Machine-learning estimates, not calculations

Task: estimate the ML-estimated HSE06 result for the 1NN complex of the Cr_i defect with Ta on the Ga sublattice in β-Ga2O3 (C2/m) (remark: shallow levels aren't counted).
Answer: +2/+1 charge-state transition energy above the VBM 3.33 eV

Task: estimate the ML-predicted HSE06 result for one P atom in place of a host Hf atom immediately neighbouring substitutional Ta on the Hf site in monoclinic HfO2 (P21/c) (remark: shallow levels aren't counted).
Answer: transition level for -2/-3 relative to the VBM 5.12 eV

Q: What does ML-HSE06 give for the Sn_Al-H_i pair in α-Al2O3 (remark: shallow levels aren't counted)?
A: The E(-1/-2) − E_VBM is 6.6 eV.

Q: What does estimated HSE06 give for a complex of a Be atom at an interstitial site and a F_i interstitial in α-quartz SiO2?
A: The binding energy (positive if they attract) (between neutral defects) is 3.86 eV.

Q: What does estimated HSE06 give for the Al_Si substitutional defect next to Au at a site normally held by Si in 3C-SiC (F-43m) (remark: shallow levels aren't counted)?
A: The -2/-3 level below the conduction band minimum is 0.2 eV.

Q: What does ML-estimated HSE06 give for the 1NN complex of substitutional As on the O site with Sr at a site normally held by Zr in monoclinic ZrO2 (P21/c)?
A: The binding energy, neutral complex from neutral partners is 3.63 eV.

Q: What does ML-estimated HSE06 give for the Ca-on-Ga substitution next to Sc on the Ga sublattice in wurtzite GaN (remark: shallow levels aren't counted)?
A: The transition level above valence band (0/-1) is 0.52 eV.

Q: What does surrogate HSE06 give for the Mo_Si-Cr_i pair in diamond cubic Si (Fd-3m) (remark: shallow levels aren't counted)?
A: The transition level below conduction band (+2/+1) is 0.77 eV.